Formula & Symmetry & Functional & Largest thickness coupling k2 [%] \\
\hline
MgGa2Te3S & P1 & ML-r2SCAN+rVV10 and r2SCAN & 0.5 \\
Na3POS3 & Cmc21 & ML-r2SCAN+U and HSE06 & 3.1 \\
triclinic Mg$_2$MoN$_4$Zn & P1 & ML-r²SCAN & 4.2 \\
monoclinic CsHf$_3$O$_{19}$P$_5$ & Cm & ML-r²SCAN & 0.6 \\
CsCuTe4 & P212121 & ML-r2SCAN+rVV10 and r2SCAN & 0.2 \\
Ni2Mo3O8 & P63mc & ML-r2SCAN+U and HSE06 & 1.2 \\
orthorhombic Bi$_2$N$_2$O$_9$Pb & Cmc2$_1$ & ML-r²SCAN & 15.5 \\
monoclinic BS$_8$Si$_4$ & Pc & ML-r²SCAN & 0.7 \\
monoclinic Ag$_2$MgSeSiTe$_3$ & Cm & ML-r2SCAN+rVV10 and r2SCAN & 0.5 \\
CsSnS4 & P212121 & ML-r2SCAN+rVV10 and r2SCAN & 0.1 \\
monoclinic Bi$_2$Ge$_{12}$Mg$_3$S$_{15}$Se$_6$ & C2 & ML-r2SCAN+rVV10 and r2SCAN & 2.3 \\
Ga4Ni12Sn5Ge3O32 & P21 & ML-r2SCAN+U and HSE06 & 0.4 \\
triclinic Ag$_2$BaOSe$_3$Ti & P1 & ML-r2SCAN+rVV10 and r2SCAN & 2.0 \\
trigonal Ge$_2$SSe & P31m & ML-r²SCAN & 25.9 \\
Ba2Y3BeTeMoN9 & Pmn21 & ML-r²SCAN & 1.2 \\
monoclinic Ca$_3$Fe$_2$O$_{12}$V$_5$ & P2$_1$ & ML-r2SCAN+U and HSE06 & 0.3 \\